Output of a DFT surrogate for known or invented materials:

formula	theory	remark	static dielectric constant
amorphous Ti69Al15Te16 oxide	ML-r2SCAN	a learned potential made the glass	24